# Output of a DFT surrogate for known or invented materials (not first-principles results)

[an ML model of a learned potential] amorphous SiMgTiOx (Si:Mg:Ti = 50:30:20): mass density (ρ) = 2.75 g/cm3
[ML-r²SCAN+rVV10] amorphous Ge11Si8Sb5Te76 (remark: a learned potential made the glass): per-atom formation energy = 0.06 eV/atom
[ML-r²SCAN with HSE06's shift] amorphous HfSiBaOx (Hf:Si:Ba = 56:31:13) (remark: a learned potential made the glass; this method failed a lab check): estimated Tauc gap energy E_T = 5.82 eV
[ML-HSE06 + spin-orbit coupling] In0.9375Ga0.0625P/AlAs0.4375P0.5625 on GaAs(001) (remark: this method failed a lab check): valence band offset E_v(In0.9375Ga0.0625P) − E_v(AlAs0.4375P0.5625) = 0.41 eV
[an ML model of the study of adsorption in HSE06+D4 (starting from r²SCAN's structures)] TaZr9In2 [P4/mmm, tetragonal], (001) slab: energy of adsorption of hydrogen from D4-corrected HSE06 = -1.16 eV
[ML-r²SCAN+U] Ag2CuPdO4 [P2/m, monoclinic]: conduction-band effective mass = 0.74 m₀
[ML-r2SCAN] NaCdF3 [Pm-3m, cubic], (100) slab, from the bulk band edges: ionisation energy = 6.89 eV
[ML-r²SCANh] orthorhombic SmCrO3, neutral O vacancy (V_O), μ_O at the O-rich limit: ΔE_f = 5.88 eV